Q: What does ML-r2SCAN meta-GGA give for Y4N2Se2S (C2/m)?
A: The dimensionless Fröhlich hole–phonon coupling constant is 1.55.

Q: What does ML-r2SCAN meta-GGA give for orthorhombic AlRhLu (Pnma)?
A: The Im ε_inter at ħω = 1.25 eV is 31.2.

Task: estimate the ML-r2SCAN meta-GGA result for YZrCr2B8 (P2/m).
Answer: product of bulk resistivity and mean free path (ρ_0λ) along the optimal axis 81 ×10⁻¹⁶ Ω m²

Q: What does ML-r2SCAN meta-GGA give for cubic Cu9FeAu2 (F-43m)?
A: The bulk modulus divided by modulus of rigidity is 3.30.

Task: estimate the ML-r2SCAN+rVV10 result for RbCaRhCl6 (P312).
Answer: conduction-band density-of-states effective mass 12.5 mₑ

Task: estimate the ML-r2SCAN meta-GGA result for Y2Ti2Co2Al5 (P2/m).
Answer: max. atomic moment 0.92 μ_B

Q: What does ML-r2SCAN+rVV10 give for tetragonal La6Ti4B4Ir2Br11 (P42/n)?
A: The Debye temperature is 211 K.

Q: What does ML-r2SCAN+U+rVV10 and PBEsol+U give for orthorhombic BaKI3 (Pnma)?
A: The refr. index is 1.84.